Predictions of a model fitted to DFT (not simulated directly):

calcium gallate [C2, No. 5]; ML-r2SCAN; r2SCAN gap without the coupling 3.63 eV
CaSc<sub>4</sub>Tl<sub>4</sub>Sn<sub>3</sub>Cl<sub>24</sub> [P6<sub>3</sub>, No. 173]; ML-r2SCAN; r2SCAN gap without the coupling 3.29 eV
TlBa<sub>2</sub>F<sub>7</sub> [P2<sub>1</sub>/c, No. 14]; ML-r2SCAN; r2SCAN gap without the coupling 4.03 eV
Tl2MnIBr3 [I4mm]; ML-r2SCAN; r2SCAN gap without the coupling 2.88 eV